{"formula": "Cs3La3PtS8", "sg": "R-3m", "xc": "ML-r2SCAN+rVV10 shifted to the HSE06 gap", "coefficient of direct absorption for 589 nm light [per μm]": 0.1}